Approximate values from a learned model.

Q: What does ML-r²SCAN give for AcGaN$_{2}$ (P4/nmm)?
A: The formation energy is -0.88 eV per atom.

Q: What does ML-r²SCAN give for La$_{3}$AlGa$_{2}$B$_{3}$Ru$_{6}$ (Cmcm)?
A: The formation energy is -0.59 eV per atom.

Task: estimate the ML-r²SCAN+rVV10 result for HgY$_{2}$ (Pnnm).
Answer: formation energy -0.42 eV per atom

Task: estimate the ML-r²SCAN result for UPt$_{7}$Hg$_{2}$ (C2/m).
Answer: formation energy -0.38 eV per atom

Q: What does ML-r²SCAN+rVV10 give for Ho$_{5}$La$_{2}$Bi$_{2}$ (Cmce)?
A: The formation energy is -0.54 eV per atom.

Task: estimate the ML-r²SCAN result for Ca2Si24Os5Pt5 (P4/nmm).
Answer: formation energy -0.43 eV per atom

Q: What does ML-r²SCAN give for YAgAl (Imm2)?
A: The formation energy is -0.47 eV per atom.

Q: What does ML-r²SCAN+U give for Ba$_{2}$Co$_{2}$O$_{5}$ (Cm)?
A: The formation energy is -2.02 eV per atom.